According to ML-r2SCAN+rVV10, trigonal As2Cs3Na2Rb [#156] has a binding energy per atom relative to free atoms (SOC included) of 1.93 eV atom⁻¹.
According to ML-r2SCAN, orthorhombic Ge2Sc5Sn2 [#64] has a binding energy per atom relative to free atoms (SOC included) of 4.58 eV atom⁻¹.
At the ML-r2SCAN level, orthorhombic AuCa2Zn2 [#38] shows a binding energy per atom relative to free atoms (SOC included) of 2.62 eV atom⁻¹.
According to ML-r2SCAN, tetragonal BiCCa2Zn [#123] has a binding energy per atom relative to free atoms (SOC included) of 3.35 eV atom⁻¹.
According to ML-r2SCAN+rVV10, trigonal BiGeSb [#156] has a binding energy per atom relative to free atoms (SOC included) of 2.70 eV atom⁻¹.
At the ML-r2SCAN level, orthorhombic Cu5MoPt6 [#71] shows a binding energy per atom relative to free atoms (SOC included) of 4.88 eV atom⁻¹.
At the ML-r2SCAN level, Nb4CoRh3 [I4/mmm] shows a binding energy per atom relative to free atoms (SOC included) of 6.09 eV atom⁻¹.
At the ML-r2SCAN level, tetragonal Al4FeHf4Ir4Sc2Ti [#115] shows a binding energy per atom relative to free atoms (SOC included) of 5.93 eV atom⁻¹.
At the ML-r2SCAN level, hexagonal PSn3Y5 [#193] shows a binding energy per atom relative to free atoms (SOC included) of 4.78 eV atom⁻¹.
At the ML-r2SCAN+rVV10 level, triclinic Au2BiSn2 [#2] shows a binding energy per atom relative to free atoms (SOC included) of 3.28 eV atom⁻¹.
According to ML-r2SCAN+rVV10, monoclinic PdS4Si [#8] has a binding energy per atom relative to free atoms (SOC included) of 4.02 eV atom⁻¹.
At the ML-r2SCAN level, Pt2Pd3 [R-3m] shows a binding energy per atom relative to free atoms (SOC included) of 4.56 eV atom⁻¹.
At the ML-r2SCAN level, monoclinic MgNa2S6Sn2 [#12] shows a binding energy per atom relative to free atoms (SOC included) of 3.52 eV atom⁻¹.
According to ML-r2SCAN, tetragonal Nb2Sb2Sr [#139] has a binding energy per atom relative to free atoms (SOC included) of 4.45 eV atom⁻¹.
According to ML-r2SCAN+rVV10, KRbIn2Br4 [P2/m] has a binding energy per atom relative to free atoms (SOC included) of 2.83 eV atom⁻¹.
According to ML-r2SCAN, tetragonal Ba2Pt3Sn4W [#115] has a binding energy per atom relative to free atoms (SOC included) of 4.50 eV atom⁻¹.